| formula | symmetry | method | hole mass [m_e] |
|---|---|---|---|
| monoclinic Gd2TaO5 | Cm | ML-r2SCAN meta-GGA | 2.57 |